Values estimated by a neural network for known or invented materials.

ML-r2SCAN run on Co₂In₇Te₂ in Imm2 finished: spin polarization at the Fermi level = -3 %
ML-r2SCAN run on PtCaTeO₆ in P-31c finished: electron-polaron mass m_pol = 7.0 m_e
ML-r2SCAN run on Ta₄Ge₂Pd₉Au in P1 finished: predicted E_g^SOC = 0.00 eV
ML-r2SCAN run on MnZnRhPt in R-3m finished: transport spin polarization = 16 %
ML-r2SCAN+rVV10 run on PbHgZn₇Mg₂₃S₃₂ in P2₁ finished: Young modulus = 58 GPa
ML-r2SCAN run on Mg₄₅Si₉C₆N₁₀ in P-3m1 finished: Drude plasma energy (maximum over directions) = 2.26 eV
ML-r2SCAN run on Bi₃Au₈Sr in R3m finished: elastic stiffness constant C33 = 135 GPa
ML-r2SCAN+U and HSE06 run on CrDySeO₆ in P-31c finished: strongest IR peak position = 485 cm^-1
ML-r2SCAN run on Ga₁₂AlSc₄ in Im-3m (remark: probably metallic, and in good metals electrons carry most of the heat) finished: minimum lattice thermal conductivity = 0.712 W/(m·K)
ML-r2SCAN+rVV10 run on (101)-oriented P₆H₃Li₂N₃O₇ surface in P2₁ finished: predicted E_g,surf = 3.66 eV
ML-r2SCAN+rVV10 run on Sn₃Se₄ in C2/m finished: phonon free energy at 600 K = -229 meV per atom
ML-r2SCAN run on CdK₂GeS₄ in C2 finished: strongest IR peak position = 338 cm^-1